These calculated values have been blurred a little, so none is exact

Formula & Case & Functional & Binding energy (positive if they attract) (between neutral defects) [eV] \\
\hline
ferroelectric orthorhombic HfO2 & Ti substituting for Hf in the first coordination shell of an interstitial O atom & approximate HSE06 & 0.54 \\